GdLaO6W (P-4m2, tetragonal); ML-r2SCAN; valence-band hole effective mass 3.09 m0
F7PSi (P1, triclinic), Br_Si defect; ML-HSE06 (remark: further charges may be stable); (0/−) acceptor level above the valence band 3.21 eV
STe2Y2 (011) surface (Cmcm, orthorhombic); ML-r2SCAN+rVV10; surface formation energy 0.56 J m-2
Ag2HgO2 (P43212, tetragonal); ML-HSEsol (remark: without LO-TO splitting); highest phonon wavenumber at q = 0 (without LO–TO splitting) 607 cm-1
O9Sr3V2Zr (C2, monoclinic); ML-r2SCAN+U and HSE06; static relative permittivity 62.2
AlGaO8V2 (I-4m2, tetragonal), C_O defect; ML-HSE06 (remark: further charges may be stable); (0/−) acceptor level above the valence band 2.94 eV
MgZnSe2 (Cm), Br on Se's site; ML-r2SCAN+rVV10 with HSE06 band edges (remark: further charges may be stable); (0/−) acceptor level above the valence band 3.03 eV
tetragonal Ca3BN3(110)/orthorhombic germanium monosulfide (100) heterojunction, coincidence cell 2; ML-r2SCAN+rVV10 with HSE06 band edges; Ev(Ca3BN3) - Ev(GeS) 0.28 eV
In0.0625Al0.6875Ga0.25N/Al0.4375Ga0.5625N heterojunction, strained to GaN (0001); ML-HSE06 with spin–orbit coupling (remark: this method failed a lab check); Ev(In0.0625Al0.6875Ga0.25N) - Ev(Al0.4375Ga0.5625N) -0.11 eV
CuAu(101) on LaOCl(001) (matlockite structure); ML-r2SCAN+rVV10 with HSE06 band edges; electron Schottky barrier 2.08 eV
Li2SiTe3 (010) surface (Cc, monoclinic), from the bulk band edges; ML-r2SCAN+rVV10; ionization potential 5.49 eV
amorphous Hf0.8Nb0.2O2.1 on 4H-SiC; ML-r2SCAN with hybrid band edges (remark: a learned potential made the glass; this method failed a lab check); ΔEc (Hf0.8Nb0.2O2.1 relative to 4H-SiC) 0.31 eV
Br2O3SeZn2 (P21/c, monoclinic); ML-r2SCAN+rVV10; valence-band hole effective mass 5.2 m0
Rb2Sc2ZrS6 (C2/m); ML-HSE06 with spin-orbit coupling where it matters, averaged at 300 K, over all directions; avg. mh* at the HSE06 level 0.66 m0
Ag3HfO5Sc (C2/m, monoclinic); ML-r2SCAN; predicted band gap 1.95 eV
GaMnRhTa (F-43m, cubic), P_Ta defect, in the growth that favours it most; ML-r2SCAN with HSE06 band edges (remark: further charges may be stable); formation energy for EF in the middle of the band gap 2.03 eV
Ni72Zr20Hf8 glass; ML-r2SCAN (remark: a learned potential made the glass); density 9.21 g/cm³
Ga6MnTh2 (Fm-3m, cubic); ML-r2SCAN; bulk modulus 94 GPa
GeO6Sn2Zr (R3m, rhombohedral); ML-HSE06; high-frequency dielectric constant ε∞ 5.02
HgNdRbTe3 (11-20) surface (P3m1, trigonal); ML-r2SCAN (remark: 4f levels left out); ionization potential 4.79 eV
85.1SnO2·8.6Al2O3·6.3Ga2O3 glass; ML-r2SCAN with HSE06's shift (remark: a learned potential made the glass; this method failed a lab check); predicted band gap energy by the Tauc method 2.48 eV
monoclinic tantalum diantimonide (20-1) deposited on cubic lithium telluride (110); ML-r2SCAN+rVV10 with HSE06 band edges (remark: this method failed a lab check); electron Schottky barrier 1.71 eV
FeNi5RhSi2 (R-3m, rhombohedral); ML-r2SCAN; modulus of rigidity 82 GPa
LaIr2GaAs (P4/nmm); ML-r2SCAN; predicted band gap 0.00 eV